Machine-learning estimates for materials that may not exist (not simulated directly)

At the ML-r2SCAN+rVV10 level, Ag2CuKTe2 (#40) shows a heat of formation of -0.38 eV/atom.

At the ML-r²SCAN level, the a-Al2O3/largely disordered LaSr interface, with 4.5 O/nm² at the interface (remark: a learned potential made the glass; this method failed a lab check) shows a Φm,eff of 3.08 eV.

According to ML-r²SCAN, AgScS2 (R-3m) has a mh* of 0.58 m_0.

According to ML-r²SCAN, Cr27Hf3La2Y4 (#166) has an intraband plasma frequency of 1.36 eV.

According to ML-r2SCAN+rVV10 with HSE06 band edges, lead(111)/matlockite-structured bismuth oxychloride (001) has a Schottky barrier to the conduction band of -0.15 eV.

According to ML-r2SCAN+rVV10 with HSE06 band edges, the Va_Mg defect in HgMg2Te3 (#31) (at the allowed chemical potentials that minimize its formation energy) (remark: further charges may be stable) has a defect formation energy at mid-gap of 1.26 eV.

According to ML-r²SCAN, Mg solute in Al at 450 K has a free energy of grain boundary segregation of -0.34 eV.

According to ML-r²SCAN, iron-cobalt-boron glass (40 at.% Fe, 35 at.% Co and 25 at.% B) (remark: a learned potential made the glass; the modulus is about 15% above a fully relaxed glass's) has a Young's modulus of 192 GPa.

According to ML-r²SCAN, Al2Ge2NpSr2 (#71) has a room-temperature resistivity of 83 μΩ-cm.

According to an ML model of the study of a defect (r2SCAN+rVV10, against HSE06's band edges), the Sc_Zr defect in zirconium disulfide (#164) (remark: further charges may be stable) has a ΔHf of the defect at EF = E_VBM + Eg/2 in its most favorable growth limit of 0.51 eV.

According to ML-r²SCAN, Au3Ga on amorphous Al2O3 (remark: a learned potential made the glass) has a work of separation W_sep without relaxation of 0.84 J m⁻².

According to ML-r2SCAN+rVV10, a silica(101) (P4_12_12)/rhombohedral RbNdS2(0001) stack (remark: this method failed a lab check) has a separation work of 0.64 J m⁻².

At the ML-r²SCAN level, La10Se19 (P42/n) shows a predicted band gap Eg of 0.60 eV.

According to ML-HSE, Ag2CdGeS3Se (#8) has a predicted band gap Eg of 1.40 eV.

According to ML-r²SCAN, the (01-18) face of C3Hg2V5 (#166) has a surface energy σ of 1.90 J m⁻².

According to ML-r2SCAN+U, Mn2Nb2O7 (P21/c) has a mh* of 8.1 m_0.